Machine-learning estimates, not calculations

According to ML-predicted r2SCAN+rVV10, CuRhO₂(101̄4) on top of NdPO₄(001) has a work of separation of 1.04 J/m². At the ML-predicted r2SCAN+rVV10 level, Ru(0001)/Sn-ended 211 MAX-type Ti₂SnC(0001) (remark: this method has passed no lab check, and failed one on pairs that react) shows a work of separation of 3.88 J/m². At the ML-predicted r2SCAN+rVV10 level, Ga(111) on top of Sr₂Nb₅O₉(001) shows a work of separation of 1.08 J/m². According to ML-predicted r2SCAN+rVV10, Pnnm CuSe2(010) on Pnma CuSbS2(100) (remark: this method failed a lab check: work of separation) has a work of separation of 0.37 J/m². At the ML-predicted r2SCAN+rVV10 level, Pm-3m MgPd(100) on Fm-3m NbN(100) shows a work of separation of 2.45 J/m². According to ML-predicted r2SCAN+rVV10, TaN(101̄1) (P6̄m2) on top of FeAl₃Si₂(100) has a work of separation of 3.33 J/m². At the ML-predicted r2SCAN+rVV10 level, YbIn(100) on top of Zr₂Ni(110) shows a work of separation of 2.94 J/m². According to ML-predicted r2SCAN+rVV10, UO₃(110) on top of rhombohedral CuAlO₂(011̄2) has a work of separation of 1.15 J/m². At the ML-predicted r2SCAN+rVV10 level, NiTe₂(0001) on top of Nb(100) shows a work of separation of 2.83 J/m². At the ML-predicted r2SCAN+rVV10 level, Pd₃Te₂(110) on top of ZnO(101̄0) (remark: this method failed a lab check: work of separation) shows a work of separation of 1 J/m². At the ML-predicted r2SCAN+rVV10 level, Pt₂Si(100) on top of PtCoO₂(011̄2) shows a work of separation of 2.07 J/m². According to ML-predicted r2SCAN+rVV10, LaCuO₃(011̄2) on top of ZnO(112̄0) (remark: this method failed a lab check: work of separation) has a work of separation of 2.48 J/m².